Neural-network predictions for possibly hypothetical materials (not first-principles results):

Task: estimate the ML-r²SCAN+rVV10 result for 1L InSe on a Sc(0001) electrode.
Answer: ideal work of separation (unrelaxed) 5.6 J m-2

Task: estimate the ML-r²SCAN+rVV10 result for Cmcm MgTi2O5(001) on Pm-3m CsPbF3(100) (remark: this method failed a lab check).
Answer: work of separation 0.9 J m-2

Q: What does ML-r2SCAN give for NiAl₄O₇ [No. 15]?
A: The effective mass of a hole (m*h) is 7 m₀.

Q: What does ML-r2SCAN give for Sb at infinite dilution in face-centered cubic Rh?
A: The E_sol relative to the pure solute element is -0.5 eV.

Q: What does ML-r²SCAN+rVV10 with HSE06 band edges give for a ZnSnP₂(100) (I4̄2d)/TiO₂(100) (P4₂/mnm) junction, coincidence cell 2?
A: The VBO (ZnSnP₂ relative to TiO₂) is 2.5 eV.

Q: What does ML-r²SCAN+rVV10 with HSE06 band edges give for Ti at the Cd position in MgHg₂CdTe₄ [No. 121] (in the growth that favours it most) (remark: further charges may be stable)?
A: The defect formation energy at mid-gap is 0.9 eV.

Task: estimate the ML-r2SCAN result for Ru at infinite dilution in fcc Ni.
Answer: E_sol relative to the pure solute element 0.5 eV

Q: What does ML-HSE06+SOC give for the Hg₀.₆₈₇₅Zn₀.₃₁₂₅S/In₀.₁₂₅Al₀.₇₅Ga₀.₁₂₅As₀.₆₂₅P₀.₃₇₅ interface on InP(001) (remark: this method failed a lab check)?
A: The VBO (Hg₀.₆₈₇₅Zn₀.₃₁₂₅S relative to In₀.₁₂₅Al₀.₇₅Ga₀.₁₂₅As₀.₆₂₅P₀.₃₇₅) is -0.4 eV.

Q: What does ML-r²SCAN+rVV10 give for Ba₂SnO₄(001) (I4/mmm) on top of CaMg₂As₂(0001) (P3̄m1), coincidence cell 3 (remark: this method failed a lab check)?
A: The work of separation is 0.9 J m-2.

Q: What does ML-r²SCAN+rVV10 give for Pt₃Ge(112) (I4/mcm) on top of Sr₃SiO(010) (Pnma) (remark: this method failed a lab check)?
A: The work of separation is 2.3 J m-2.

Task: estimate the ML-r2SCAN result for Ga in Ag at 650 K.
Answer: segregation free energy at grain boundaries (ΔF_seg) -0.2 eV

Task: estimate the ML-r²SCAN+rVV10 result for CsNa₃Br₄ [No. 65].
Answer: formation energy -1.8 eV atom⁻¹

Q: What does ML-r2SCAN give for a-Hf₀.₆₄Si₀.₂Al₀.₁₆O₁.₉₂ (remark: a learned potential made the glass)?
A: The zero-frequency dielectric constant is 14.

Q: What does ML-r2SCAN give for a (0 1 1)-oriented surface of ScMn₂Ag₃Ge₂O₁₀ [No. 14]?
A: The surface energy σ is 0.9 J m-2.

Q: What does ML-r²SCAN+rVV10 give for NaCaAs₃O₉ [No. 2]?
A: The K0 is 59 GPa.

Q: What does ML-r2SCAN give for a (0 0 1)-oriented surface of SnSi₃ [No. 115]?
A: The surface energy σ is 1.1 J m-2.